Machine-learning estimates, not calculations

Formula & Theory & Remark & W$_{sep}$ [J/m²] \\
\hline
trigonal dititanium oxide (0001)/hexagonal zinc sulfide (0001)A & ML-predicted r2SCAN+rVV10 & this method failed a lab check: work of separation & 2.43 \\
tetragonal ditantalum boride (001)/trigonal SrMg$_{2}$Sb$_{2}$(0001) & ML-predicted r2SCAN+rVV10 & this method failed a lab check: work of separation & 1.63 \\